Estimated by a model fitted to DFT

ML-predicted r2SCAN+rVV10 predicts that a film of Pm-3m ErMg(111) on P6/mmm SrPd5(11-21) has a work of separation of 3.62 J/m2.
ML-predicted r2SCAN+rVV10 predicts that a film of F-43m AlSb(110) on Pnma YFeO3(001) has a work of separation of 1.35 J/m2.
ML-predicted r2SCAN+rVV10 predicts that Pnma Ni3B(010) on C2/c Pd5B2(201) has a work of separation of 4.32 J/m2.
ML-predicted r2SCAN+rVV10 predicts that CuAu(101) on O-ended PdCoO2(0001) (delafossite structure) (remark: this method has passed no lab check, and failed one on pairs that react) has a work of separation of 2.68 J/m2.
ML-predicted r2SCAN+rVV10 gives a film of I4/m Ti4O5(100) on P-6m2 MoP(10-10) a work of separation of 2.69 J/m2.
ML-predicted r2SCAN+rVV10 gives baryte-structured BaSO4(100) with a Zr(0001) overlayer (remark: this method failed a lab check: a work of adhesion's change between two substrates) a work of separation of 1.15 J/m2.
ML-predicted r2SCAN+rVV10 predicts that a film of Pm-3m VIr3(111) on C2/m In2Si2O7(110) (remark: this method failed a lab check: work of separation) has a work of separation of 1.8 J/m2.
ML-predicted r2SCAN+rVV10 gives a film of P63/mmc BN(0001) on Pnma ScAlO3(110) a work of separation of 0.45 J/m2.